Surrogate-model predictions

Compound  Symmetry  Case  Theory  Remark  0/-1 level relative to the VBM [eV]
diamond cubic Si  Fd-3m  Sb on Si's site next to Zn on Si's site  ML-predicted HSE06  shallow levels aren't counted  0.29